crystal & symmetry & system & functional & remark & result \\
\hline
Ra2Al2NiW2O12 & R-3m, rhombohedral & - & ML-r2SCAN+U & - & bulk modulus under hydrostatic loading 103 GPa \\
WMo3N6 & R3, rhombohedral & neutral missing molybdenum atom (VMo), μ_Mo at the Mo-rich limit & ML-r²SCAN & - & formation energy before geometry optimization 7 eV \\
Hf3N2Al & P63/mmc & - & ML-r²SCAN & - & imaginary part of the dielectric function at 633 nm 27 \\
BaNd2ZnS5 & I4/mcm, tetragonal & - & ML-r²SCAN & - & birefringence 0.04 \\
SrBaTaGaO5 & C2, monoclinic & - & ML-r2SCAN+U & - & Debye characteristic temperature from the first moment of the phonon spectrum 538 K \\
Li2SnSiS4 & I-42m, tetragonal & - & ML-r2SCAN shifted to the HSE06 gap & - & refractive index n in the crystallographic c direction at λ = 589 nm 2.7 \\
YSe on InAs(001) & - & - & ML-r2SCAN with HSE06 band edges & this method failed a lab check & barrier height ΦBp 0.7 eV \\
Ba2Ag4SnGe3 & P-4m2, tetragonal & - & ML-r²SCAN & - & interband ε2 averaged over 800–2500 nm 28 \\